These calculated values have been blurred a little, so none is exact

| compound | symmetry | case | functional | remark | result |
|---|---|---|---|---|---|
| LaAlO3 | R-3c | interstitially diffusing Zr [+4], rhombohedral | approximate r2SCAN | In r2SCAN a form with the displaced host atom further from the guest, or the host further rearranged, lies up to 0.5 eV below the lowest compact form | migration barrier (in all three dimensions) 3.78 eV |
| cuprite Cu2O | - | Ge on interstitial sites in the 0 charge state | approximate r2SCAN | The lowest form's or the saddle's largest moves, in the smaller cell and then in HSE06, add up to over 0.8 Å, so HSE06's value is less sure | long-range migration barrier (in all three dimensions) 0.46 eV |
| baddeleyite-type HfO2 | - | N_O-Y_Hf complex | approximate HSE06 | the host may rearrange around N_O–Y_Hf(+5); N_O–Y_Hf(+5) may not be converged; N_O(+5) may not be converged | energy lowering upon pairing, N_O(+5) + Y_Hf(0) → N_O–Y_Hf(+5) 0.98 eV |
| 4H-SiC | - | 1NN complex of a single Si vacancy with the P-on-Si substitution | approximate HSE06 | P_Si–v_Si can rearrange into a lower defect; v_Si(-4) may not be converged; v_Si can rearrange into a lower defect | association energy for P_Si(+1) + v_Si(-4) → P_Si–v_Si(-3) 1.71 eV |
| bulk 2H-WSe2 | - | N_Se-V_W complex | approximate HSE06 | N_Se–v_W(0) is lower with its parts further apart | binding energy evaluated at the valence band's top -0.2 eV |
| InP | F-43m | +2 state of diffusing Mn interstitials, zinc-blende, unpaired electrons: 5 | approximate r2SCAN | - | migration enthalpy (in all three dimensions) 1.03 eV |
| α-quartz SiO2 | - | As_Si-H_i complex | approximate HSE06 | - | binding energy associated with As_Si(-1) + H_i(-1) → As_Si–H_i(-2) -0.52 eV |
| diamond cubic Si | Fd-3m | As at a Si site paired with Se replacing a Si atom | approximate HSE06 | - | binding energy for all-neutral constituents 1.07 eV |
| corundum (Al2O3) | - | Ca on the Al sublattice and Ti on the Al sublattice on neighbouring sites | approximate HSE06 | - | binding energy (positive if they attract) (Ca_Al(-1) + Ti_Al(+1) → Ca_Al–Ti_Al(0)) 0.68 eV |
| Y3Al5O12 | - | Si on interstitial sites in charge state +4, garnet | approximate r2SCAN | - | activation energy for migration (in all three dimensions) 2.14 eV |
| HfZrO4 | Pc | substitutional Ga on the Hf site immediately neighbouring Al substituting for Hf, an ordered alloy | approximate HSE06 | some electrons of Al_Hf–Ga_Hf(-4) may be the host's own; Al_Hf–Ga_Hf(-4) may not be converged; some electrons of Ga_Hf(-3) may be the host's own; the host may rearrange around Ga_Hf(-3) | binding energy of the -4 complex 0.15 eV |
| monoclinic ZrO2 | - | complex of Ga at a Zr site and La in place of one Zr atom | approximate HSE06 | - | binding energy when E_F lies at mid-gap 0.44 eV |
| zinc-blende ZnS | - | vacancy of Zn next to interstitial H | approximate HSE06 | the host may rearrange around v_Zn–H_i(+1) | ε(+1/-1) − E_V 0.09 eV |
| h-BN | P63/mmc | B atom occupying a N site paired with a Be atom occupying a B site | approximate HSE06 | B_N–Be_B(+3) may not be converged; B_N–Be_B(+1) may not be converged | (+3/+1) level measured from the valence band maximum 1.19 eV |
| Y2O3 | Ia-3 | interstitial Pd diffusion, bixbyite, charge +2, unpaired electrons: 2 | approximate HSE06 | If the spin changes on the way, to 0 unpaired electrons, the barrier in r2SCAN could be as low as 1.27 eV; If the spin changes on the way, to 0 unpaired electrons, the barrier in HSE06 could be as low as 1.28 eV | hopping barrier for long-range diffusion (in all three dimensions) 2.36 eV |
| Au | - | Ga_Au–V_Au pair, fcc | approximate r2SCAN | - | energy barrier for diffusion (excluding formation) (in all three dimensions) 0.36 eV |
| β-Ga2O3 | C2/m | complex of C replacing an O atom and substitutional Ca on the Ga sublattice | approximate HSE06 | - | energy lowering upon pairing, C_O(-1) + Ca_Ga(-1) → C_O–Ca_Ga(-2) -1.2 eV |
| wurtzite GaN | - | O-on-N substitution adjacent to Ge on the Ga sublattice | approximate HSE06 | - | energy released by the reaction Ge_Ga(+1) + O_N(+1) → Ge_Ga–O_N(+2) -1.06 eV |
| bixbyite In2O3 | - | N on O's site next to Si on In's site | approximate HSE06 | - | binding energy (positive if they attract) (N_O(-1) + Si_In(+1) → N_O–Si_In(0)) 0.44 eV |
| germanium | - | complex of Sb at a Ge site and a missing Ge atom | approximate HSE06 | - | binding energy (positive if they attract) (Fermi level at the valence band's top) 1.07 eV |
| rutile TiO2 | P42/mnm | interstitial H | approximate HSE06 | sensitive to the host's soft mode | position of the +1/0 level above the VBM 3.53 eV |
| beta-Si3N4 | P63/m | Ge occupying one Si site and the O interstitial side by side | approximate HSE06 | the host may rearrange around Ge_Si–O_i(-2) | 0/-2 level, VBM-referenced 3 eV |
| quartz-type GeO2 | - | N on the O site beside substitutional Hf on the Ge sublattice | approximate HSE06 | - | transition level above valence band (+1/0) 1.49 eV |
| GaSb | F-43m | migration of interstitial Si, zinc-blende, charge +2 | approximate HSE06 | - | migration barrier (in all three dimensions) 1.11 eV |
| YF3 | Pnma | interstitial Hf diffusion, orthorhombic, charge +2 | approximate r2SCAN | At the highest saddle the closed shell isn't the lowest electronic state | migration barrier (along [0 1 0]) 1.22 eV |
| hexagonal La2O3 | - | interstitial Ga carrying total charge +3 | approximate r2SCAN | The lowest form's or the saddle's largest moves, in the smaller cell and then in HSE06, add up to over 0.8 Å, so HSE06's value is less sure | rate-limiting migration barrier (within the (0 0 1) plane) 0.85 eV |
| α-SnO | P4/nmm | vacant Sn site next to the In-on-Sn substitution | approximate HSE06 | - | binding energy of the neutral pair 0.02 eV |
| wurtzite ZnO | - | Si at a site normally held by Zn and a single Zn vacancy side by side | approximate HSE06 | - | energy of the +2/+1 transition above the valence band top -0.45 eV |
| cubic BAs | - | Si substituting for B next to an extra, interstitial H atom | approximate HSE06 | - | binding energy (positive if they attract) (Si_B(+1) + H_i(-1) → Si_B–H_i(0)) 1.57 eV |
| NiSi2 | Fm-3m | Al_Ni with a neighbouring V_Ni, fluorite-type | approximate r2SCAN | In r2SCAN the search met a form with two or more host atoms on other elements' sites, 3.2 eV under the path's top | kinetic barrier to long-range diffusion (in all three dimensions) 3.23 eV |
| zinc-blende GaP | - | Cd_Ga-V_Ga complex | approximate HSE06 | Cd_Ga–v_Ga(0) can rearrange into a lower defect; the host may rearrange around Cd_Ga–v_Ga(0); Cd_Ga–v_Ga can rearrange into a lower defect | 0/-2 ionization level above the VBM 0.88 eV |
| zinc-blende GaAs | - | zinc at a gallium site next to zinc in place of one gallium atom | approximate HSE06 | - | Fermi-level-dependent binding energy at mid-gap -0.13 eV |